Note: every value here is a machine-learned estimate of the named method's result; none was calculated or measured. Some random noise has been added.

The ML-r2SCAN+rVV10 data give the film-substrate work of separation (including relaxation, with the impurity remaining on the surface where it is more stable) for La(111) bonded to TiN(001) (rock salt structure) with Cr at 10.1 atoms per nm² in between (remark: this method has passed no lab check, and failed one on pairs that react) as about 3.2 J/m².
With ML-r2SCAN, the relaxed separation energy per unit area for the In(101)/rock salt-type SrO(001) interface with N at an areal density of 2.5 nm^-2 (remark: not checked against measurements) is 0.4 J/m².
Density functional theory with ML-r2SCAN puts the work of separation (relaxed separated slabs minus the joined interface, per unit area, with the impurity on its preferred side) for the Nb(110)/A-type sesquioxide-type La2O3(0001) boundary decorated with 1.3e15 O atoms per square centimetre (remark: not checked against measurements) at 1.0 J/m².
The ML-r2SCAN+rVV10 interfacial work of separation (both surfaces relaxed, impurity retained by the one that binds it more strongly) for the Hf(0001)/Hf-ended HfB2(0001) (aluminium diboride structure) stack with Al impurities at 1.0e15 cm⁻² between the layers (remark: this method has passed no lab check, and failed one on pairs that react) is about 3.9 J/m2.
For Bi(0001) on VC(001) (rock salt structure) with 1/2 ML of F where the two meet (remark: this method has passed no lab check, and failed one on pairs that react), the relaxed adhesion energy (work per area to split the interface, minimized over which surface keeps the impurity) at the ML-r2SCAN+rVV10 level of theory is 0.6 J/m2.
Method: ML-r2SCAN; property: impurity-modified work of separation; structure: Pt(001) on ZnO(10-10) (wurtzite structure) with 4.8 atoms of F per square nanometre where the two meet (remark: not checked against measurements); value: 0.6 J/m².
According to ML-r2SCAN, the work of separation (relaxed separated slabs minus the joined interface, per unit area, with the impurity on its preferred side) for Ni(111) bonded to Si3N4(0001) (α-silicon nitride structure) with H at an areal density of 13.5 nm^-2 in between (remark: not checked against measurements) equals about 1.2 J/m².
With the ML-r2SCAN functional, the relaxed interfacial work of separation for the Ag(001)/Ta-ended ε-TaN-type TaN(0001) junction incorporating H at 5.1 atoms per nm² (remark: not checked against measurements) works out to about 2.1 J/m².
Result for Ir(111)/rutile-type TiO2(101) with Mn at 0.80 monolayer coverage between film and substrate (remark: this method failed a lab check: a work of adhesion's change between two substrates), ML-r2SCAN+rVV10 level, relaxed film-substrate work of separation: 2.69 J/m².
At the ML-r2SCAN level, the relaxed separation energy per unit area for an overlayer of TiN(001) on zinc blende-type SiC(110) with Al at an areal density of 6.5 nm^-2 at the buried interface (remark: not checked against measurements) is about 1.1 J/m².
The ML-r2SCAN+rVV10 data give the relaxed work of separation (cost per unit area of detaching the film, with the impurity on the more favourable face) for V2C(110) (ζ-Fe2N structure) coated with Ag(001), with 12.4 atoms of H per square nanometre at the boundary (remark: this method has passed no lab check, and failed one on pairs that react) as about 1.60 J/m2.
ML-r2SCAN+rVV10 predicts the work of separation after relaxation for Mo(110) deposited over Cr at a coverage of 0.44 ML on rock salt-type CaO(110) (remark: this method failed a lab check: a work of adhesion's change between two substrates) to be 2.9 J/m².
Evaluating the relaxed interfacial work of separation for W(110) on SiO2(111) (α-cristobalite structure) with H impurities at 4.8e14 cm⁻² where the two meet (remark: not checked against measurements) with ML-r2SCAN gives 0.59 J/m².
Here the relaxed work of separation (impurity left on the energetically preferred surface) for an interface holding P at a dose of 1.0e15 cm^-2 between Os(0001) and B-ended aluminium diboride-type NbB2(0001) (remark: this method has passed no lab check, and failed one on pairs that react) is given by ML-r2SCAN+rVV10 as about 1.87 J/m².
Using ML-r2SCAN, we find that the work of separation (relaxed separated slabs minus the joined interface, per unit area, with the impurity on its preferred side) for Al(111) deposited over 8.1e14 atoms/cm² of N on wurtzite-type AlN(10-10) (remark: not checked against measurements) is 2.2 J/m2.
[ML-r2SCAN] The film-substrate work of separation (including relaxation, with the impurity remaining on the surface where it is more stable) for the TiAl(101)/Pd-ended delafossite-type PdCoO2(0001) interface after the addition of 0.20 ML of H (remark: not checked against measurements) is 4.33 J/m2.
If ML-r2SCAN is used for an interface holding 3.7 atoms of Cl per square nanometre between In(101) and lithium niobate-type LiNbO3(11-20) (remark: not checked against measurements), the resulting interfacial work of separation is 0.8 J/m2.
For reference, the ML-r2SCAN relaxed film-substrate work of separation for the Ni(111)/Ti-ended 312 MAX-type Ti3AlC2(0001) boundary decorated with 3.1 atoms of Mn per square nanometre (remark: not checked against measurements) is 5.03 J/m2.
